Machine-learning estimates, not calculations

- 3C-SiC in F-43m, Pd on C's site next to W on C's site: estimated HSE06 (remark: shallow levels aren't counted) ε(+3/+2) − E_V 0.33 eV